1. ScNb2C2 [R-3m]: ML-r2SCAN lowest plasmon 19.0 eV
2. Zn₂MgRhCa [P4/nmm, #129]: ML-r2SCAN lowest plasmon 11.5 eV
3. AuPd2Zn3 [P4mm]: ML-r2SCAN lowest plasmon 12.0 eV
4. AgPt [P6̄m2, #187]: ML-r2SCAN lowest plasmon 21.0 eV
5. ZnCu₂Sb [Pmmn, #59]: ML-r2SCAN lowest plasmon 14.6 eV
6. Au₂Y₂B₂CN [P4mm, #99]: ML-r2SCAN lowest plasmon 13.7 eV
7. ScAsZnSn [Pmmm, #47]: ML-r2SCAN lowest plasmon 15.3 eV
8. RuRe₃₄Fe₂₄Hf₂Ca [Cc, #9]: ML-r2SCAN lowest plasmon 20.3 eV